# Properties predicted by machine learning (not simulated directly)

formula  method  remark  result
amorphous Cd2Nb2O7 on 4H-SiC  ML-r²SCAN with hybrid band edges  a learned potential made the glass; this method failed a lab check  conduction-band offset ΔE_c (Cd2Nb2O7 relative to 4H-SiC) -0.43 eV
a-Al0.9Hf0.1O1.55 gate dielectric on gallium antimonide  ML-r²SCAN with hybrid band edges  a learned potential made the glass; this method failed a lab check  conduction-band offset ΔE_c (Al0.9Hf0.1O1.55 relative to GaSb) 2.44 eV
a-Hf0.7B0.3O1.85 gate dielectric on silicon  ML-r²SCAN with hybrid band edges  a learned potential made the glass; this method failed a lab check  conduction-band offset ΔE_c (Hf0.7B0.3O1.85 relative to Si) 1.73 eV
a-Be0.5Si0.5O0.91N0.39 gate dielectric on 4H-SiC  ML-r²SCAN with hybrid band edges  a learned potential made the glass; this method failed a lab check  conduction-band offset ΔE_c (Be0.5Si0.5O0.91N0.39 relative to 4H-SiC) 2.25 eV
a-Nb0.9Be0.1O2.35 gate dielectric on gallium nitride  ML-r²SCAN with hybrid band edges  a learned potential made the glass; this method failed a lab check  conduction-band offset ΔE_c (Nb0.9Be0.1O2.35 relative to GaN) 0.78 eV
a-B0.9Y0.1O1.5 gate dielectric on gallium nitride  ML-r²SCAN with hybrid band edges  a learned potential made the glass; this method failed a lab check  conduction-band offset ΔE_c (B0.9Y0.1O1.5 relative to GaN) 4.28 eV
a-Hf0.9Lu0.1O1.95 gate dielectric on 4H-SiC  ML-r²SCAN with hybrid band edges  a learned potential made the glass; this method failed a lab check  conduction-band offset ΔE_c (Hf0.9Lu0.1O1.95 relative to 4H-SiC) 0.83 eV
a-TmO1.09N0.27 gate dielectric on germanium  ML-r²SCAN with hybrid band edges  a learned potential made the glass; this method failed a lab check; 4f levels left out  conduction-band offset ΔE_c (Tm1O1.09N0.27 relative to Ge) 2.15 eV
amorphous Al0.5Zr0.5O1.27N0.32 on monolayer MoS2  ML-r²SCAN with hybrid band edges  a learned potential made the glass; this method failed a lab check  conduction-band offset ΔE_c (Al0.5Zr0.5O1.27N0.32 relative to MoS2) 1.81 eV
a-Zr0.8Sc0.2O1.16N0.5 gate dielectric on 4H-SiC  ML-r²SCAN with hybrid band edges  a learned potential made the glass; this method failed a lab check  conduction-band offset ΔE_c (Zr0.8Sc0.2O1.16N0.5 relative to 4H-SiC) -0.30 eV
a-Ti0.8Ta0.2O2.1 gate dielectric on Ga2AsP  ML-r²SCAN with hybrid band edges  a learned potential made the glass; this method failed a lab check  conduction-band offset ΔE_c (Ti0.8Ta0.2O2.1 relative to Ga2AsP) 0.28 eV
a-Be0.9Ti0.1O1.1 gate dielectric on 1L-MoS2  ML-r²SCAN with hybrid band edges  a learned potential made the glass; this method failed a lab check  conduction-band offset ΔE_c (Be0.9Ti0.1O1.1 relative to MoS2) 2.66 eV